Learned estimates of DFT results for known or invented materials (not first-principles results):

| compound | functional | remark | Φ<sub>Bn</sub> [eV] |
|---|---|---|---|
| Be<sub>4</sub>B/GaN (000-1) | ML-r2SCAN with HSE06 band edges | this method failed a lab check | 0.50 |
| HfGa<sub>3</sub>/Si (110), with Te segregated at the interface | ML-r2SCAN with HSE06 band edges | this method failed a lab check | 0.27 |
| TiSi/c-BN (001) | ML-r2SCAN with HSE06 band edges | this method failed a lab check | 3.16 |
| CaSi<sub>2</sub>/InGaP<sub>2</sub> (001) | ML-r2SCAN with HSE06 band edges | this method failed a lab check | 0.58 |
| NbO/CdS (000-1) | ML-r2SCAN with HSE06 band edges | this method failed a lab check | 0.46 |
| PtCoO<sub>2</sub>/F-terminated diamond (110) | ML-r2SCAN with HSE06 band edges | this method failed a lab check | 1.83 |
| MgAu/ZnO (0001) | ML-r2SCAN with HSE06 band edges | this method failed a lab check | -0.36 |
| ScSn<sub>2</sub>/Si (111) | ML-r2SCAN with HSE06 band edges | this method failed a lab check | 0.22 |
| Ti<sub>5</sub>Sn<sub>3</sub>/BP (001) | ML-r2SCAN with HSE06 band edges | this method failed a lab check | 0.94 |
| ZrCr<sub>2</sub>/CdSe (0001) | ML-r2SCAN with HSE06 band edges | this method failed a lab check | -0.48 |
| Ni<sub>3</sub>B/GaN (000-1) | ML-r2SCAN with HSE06 band edges | this method failed a lab check | 0.70 |
| Ca<sub>5</sub>Si<sub>3</sub>/AlN (0001) | ML-r2SCAN with HSE06 band edges | this method failed a lab check | 2.05 |
| ScCo/AlN (10-10) | ML-r2SCAN with HSE06 band edges | this method failed a lab check | 2.38 |
| NbAu<sub>2</sub>/CdSe (000-1) | ML-r2SCAN with HSE06 band edges | this method failed a lab check | 0.28 |
| V<sub>3</sub>Si/4H-SiC (0001) | ML-r2SCAN with HSE06 band edges | this method failed a lab check | 0.93 |
| WIr<sub>3</sub>/Ge (110) | ML-r2SCAN with HSE06 band edges | this method failed a lab check | 0.51 |
| Zr2Ni on ZnO(10-10) | ML-r2SCAN with HSE06 band edges | this method failed a lab check | -0.25 |
| OsO2 on AlN(000-1) | ML-r2SCAN with HSE06 band edges | this method failed a lab check | 3.90 |
| TiPdGe/Si (001), with La segregated at the interface | ML-r2SCAN with HSE06 band edges | this method failed a lab check | 0.29 |
| AuCu on GaN(0001) | ML-r2SCAN with HSE06 band edges | this method failed a lab check | 0.97 |
| ScGe/GaP (001) | ML-r2SCAN with HSE06 band edges | this method failed a lab check | 0.90 |
| HfB2 on diamond(111) | ML-r2SCAN with HSE06 band edges | this method failed a lab check | 4.35 |
| GdB<sub>6</sub>/AlGaN<sub>2</sub> (000-1) | ML-r2SCAN with HSE06 band edges | this method failed a lab check; 4f levels left out | 1.48 |
| ScPt on CdS(0001) | ML-r2SCAN with HSE06 band edges | this method failed a lab check | -0.25 |
| TiSb on Si(001) | ML-r2SCAN with HSE06 band edges | this method failed a lab check | 0.30 |
| Hf<sub>2</sub>Au/6H-SiC (000-1) | ML-r2SCAN with HSE06 band edges | this method failed a lab check | 0.80 |
| YH<sub>2</sub>/Si (110) | ML-r2SCAN with HSE06 band edges | this method failed a lab check | 0.32 |
| ZrW<sub>2</sub>/c-BN (110) | ML-r2SCAN with HSE06 band edges | this method failed a lab check | 3.19 |
| ErAu<sub>2</sub>/β-Ga<sub>2</sub>O<sub>3</sub> (-201) | ML-r2SCAN with HSE06 band edges | this method failed a lab check; 4f levels left out | -0.23 |
| YCu<sub>5</sub>/Si (111), with Mo segregated at the interface | ML-r2SCAN with HSE06 band edges | this method failed a lab check | 0.39 |
| PtIn<sub>2</sub>/Si (111), with Sb segregated at the interface | ML-r2SCAN with HSE06 band edges | this method failed a lab check | 0.54 |
| Ti<sub>3</sub>Au/Si (001), with Pd segregated at the interface | ML-r2SCAN with HSE06 band edges | this method failed a lab check | 0.41 |